Estimated by a model fitted to DFT

estimated r2SCAN predicts that interstitial N atoms carrying total charge -1 in GaP (F-43m) (zinc-blende) has a migration barrier of 1.42 eV.
ML-estimated HSE06 gives the Cu_Sn-Na_Sn pair in romarchite (SnO) an energy gain upon Cu_Sn(-1) + Na_Sn(-1) → Cu_Sn–Na_Sn(-2) of -0.11 eV.
estimated HSE06 gives Ga on N's site next to O on N's site in wurtzite GaN (P63mc) a binding energy (positive if they attract) (Ga_N(-2) + O_N(+1) → Ga_N–O_N(-1)) of 0.92 eV.
ML-estimated HSE06 predicts that a nearest-neighbor pair of O in place of one C atom and N substituting for C in C (Fd-3m) has a binding energy (positive if they attract) (N_C(0) + O_C(0) → N_C–O_C(0)) of 3.74 eV.
ML-estimated HSE06 gives interstitially diffusing Pd with charge +1 in θ-Al2O3 a migration energy of 0.37 eV.
ML-HSE06 predicts that P at a S site beside Li in place of one Mo atom in bulk 2H-MoS2 has a binding energy (positive if they attract) (Li_Mo(0) + P_S(-1) + h⁺ → Li_Mo–P_S(0)) of 1.43 eV.
surrogate HSE06 predicts that a complex of Y on the Hf sublattice and Na occupying one Hf site at nearest-neighbour separation in monoclinic HfO2 has a binding energy of the complex formed via Na_Hf(+1) + Y_Hf(-1) → Na_Hf–Y_Hf(0) of 0.63 eV.
ML-estimated HSE06 gives one Li atom in place of a host Al atom immediately neighbouring Na substituting for Al in wurtzite AlN a binding energy when E_F lies at the conduction band's bottom of -1.94 eV.
ML-estimated HSE06 gives Re substituting for Si in the first coordination shell of substitutional Zn on the Si site in α-quartz SiO2 a defect-pair binding energy for Re_Si(+2) + Zn_Si(0) → Re_Si–Zn_Si(+2) of 2.17 eV.
estimated HSE06 gives an extra, interstitial Cl atom next to an extra, interstitial F atom in silicon a binding energy of the pair in charge state +2 of 0.17 eV.
ML-predicted r2SCAN predicts that O_Si–V_Si pair, q = +1 in SiC (P63mc) (4H) has a migration barrier of 5.76 eV.
ML-estimated HSE06 predicts that the Fe_Hf-Cu_i complex in hafnon, HfSiO4 has a binding energy (positive if they attract) (Fe_Hf(-2) + Cu_i(+1) → Fe_Hf–Cu_i(-1)) of 1.9 eV.
surrogate HSE06 gives the Be_Si-Zr_Si pair in beta-Si3N4 (P63/m) (remark: shallow levels aren't counted) a -1/-2 thermodynamic level below the CBM of 4.25 eV.
ML-predicted HSE06 predicts that C on N's site next to Mg on B's site in cubic BN (remark: shallow levels aren't counted) has a ε(-1/-2) − E_V of 2.93 eV.
ML-HSE06 predicts that a complex of one O atom in place of a host P atom and an extra Cu atom between lattice sites at nearest-neighbour separation in zinc-blende InP (remark: shallow levels aren't counted) has a transition level above valence band (+1/0) of 0.94 eV.
surrogate r2SCAN predicts that Au_int^+1 in wurtzite BeO has a rate-limiting migration barrier of 0.72 eV.